Surrogate-model predictions

Calculations on FeNi3(111) on sodium bismuthate (0001) with ML-predicted r2SCAN+rVV10 (remark: this method failed a lab check: work of separation) yield a work of separation of 3.48 J m-2.
With ML-predicted r2SCAN+rVV10, we obtain for niobium-tin(110) on Lu2WO6(001) (remark: this method failed a lab check: work of separation) a work of separation of 3.22 J m-2.
Calculations on Im-3m Li(111) on P63/mmc Sr(10-11) with ML-predicted r2SCAN+rVV10 yield a work of separation of 0.83 J m-2.
Calculations on PrHg(100) on silicon(111) with ML-predicted r2SCAN+rVV10 (remark: this method failed a lab check: work of separation) yield a work of separation of 2.8 J m-2.